Surrogate-model predictions

crystal & symmetry & system & method & migration barrier [eV] \\
\hline
Al2O3 & C2/m & Sb migration by the interstitial mechanism, θ-phase, charge +3 & ML-r²SCAN & 1.32 \\
zinc(II) selenide & - & interstitial La (La(i)) diffusion, +3 charge state & ML-predicted r²SCAN & 1.31 \\
TiO2 & I41/amd & Al migration by the interstitial mechanism, anatase, charge +1 & ML-r²SCAN & 1.26 \\
Si & Fd-3m & Pt migration by the vacancy mechanism, diamond-cubic, on Si's site, paired with a vacancy of Si, charge +1 & surrogate r²SCAN & 1.33 \\
cuprite copper(I) oxide & - & interstitial Fe (Fe(i)) diffusion, neutral & estimated r²SCAN & 0.53 \\
tetragonal stannous oxide & - & interstitial Si (Si(i)) diffusion, +2 charge state & ML-predicted HSE & 1.07 \\
zinc-blende boron arsenide & - & v(B)-mediated Be(B) diffusion, -2 charge state & ML-HSE & 3.41 \\
3C-silicon carbide & - & v(C)-mediated Sc(C) diffusion, +1 charge state & ML-HSE & 5.99 \\
CaF2 & Fm-3m & As migration by the interstitial mechanism, fluorite-type, charge +5 & estimated r²SCAN & 2.65 \\
bulk 2H-tungsten disulphide & - & interstitial Sb (Sb(i)) diffusion, +3 charge state & ML-predicted r²SCAN & 1.51 \\
gallium(III) nitride & - & interstitial Ta (Ta(i)) diffusion, +5 charge state & ML-estimated HSE & 1.93 \\
rock-salt tantalum monocarbide & - & v(C)-mediated Zr(C) diffusion & ML-estimated r²SCAN & 4.35 \\
fluorite-type nickel disilicide & - & v(Ni)-mediated Br(Ni) diffusion & surrogate r²SCAN & 2.96 \\
hexagonal boron nitride & - & interstitial La (La(i)) diffusion, +3 charge state & estimated r²SCAN & 1.07 \\
SiO2 & P3221 & H migration by the interstitial mechanism, α-quartz, charge -1 & ML-estimated HSE & 0.74 \\
GeO2 & P42/mnm & C migration by the interstitial mechanism, rutile, charge +4 & ML-estimated r²SCAN & 1.28 \\
ZrSiO4 & I41/amd & As migration by the interstitial mechanism, zircon-type, charge +1 & ML-predicted HSE & 0.58 \\
zinc-blende ZnS & - & interstitial W (W(i)) diffusion, +4 charge state & ML-estimated r²SCAN & 1.43 \\
magnesia & - & interstitial N (N(i)) diffusion, neutral & estimated r²SCAN & 1.59 \\
tetragonal zirconium dioxide & - & interstitial W (W(i)) diffusion, +2 charge state & surrogate HSE & 2.31 \\
zinc(II) oxide & - & interstitial Pd (Pd(i)) diffusion, +2 charge state & ML-predicted r²SCAN & 1.01 \\
MoS2 & P63/mmc & Ga migration by the interstitial mechanism, bulk 2H, charge +3 & ML-predicted r²SCAN & 1.11 \\
bulk 2H-tungsten diselenide & - & interstitial Zr (Zr(i)) diffusion, +1 charge state & ML-estimated HSE & 1.81 \\
gallium(III) arsenide & - & interstitial W (W(i)) diffusion, +3 charge state & surrogate HSE & 1.87 \\
iridium & - & v(Ir)-mediated O(Ir) diffusion & surrogate r²SCAN & 1.65 \\
SiGe & F-43m & Zn migration by the interstitial mechanism, ordered zinc-blende, charge +1 & ML-estimated HSE & 0.5 \\
rhombohedral LAO & - & interstitial Si (Si(i)) diffusion, neutral & ML-r²SCAN & 1.35 \\
rock-salt titanium monocarbide & - & v(Ti)-mediated Ru(Ti) diffusion & surrogate r²SCAN & 5.1 \\
rhombohedral lithium tantalate & - & interstitial S (S(i)) diffusion, -2 charge state & ML-r²SCAN & 1.23 \\
bixbyite yttria & - & interstitial Ge (Ge(i)) diffusion, +2 charge state & estimated r²SCAN & 1.62 \\
β-silicon nitride & - & interstitial Zn (Zn(i)) diffusion, +2 charge state & ML-predicted r²SCAN & 0.06 \\
garnet Y3Al5O12 & - & interstitial C (C(i)) diffusion, neutral & ML-r²SCAN & 1.43 \\